The ML-estimated band gap exhibited by Co<sub>0.99</sub>V<sub>3</sub>S<sub>4.8</sub>Se<sub>1.2</sub> is 0.16 eV.

The ML-estimated dielectric constant exhibited by Ba<sub>1.4</sub>Ca<sub>0.6</sub>YNbCe<sub>0.016</sub>Se<sub>6.032</sub> is 18.0.

The ML-estimated band gap exhibited by Ga<sub>0.75</sub>Fe<sub>0.25</sub>N is 0.75 eV.

The ML-estimated maximum zone-centre phonon frequency exhibited by Ca6 H2 O3 (C2/m) is 680 cm^-1.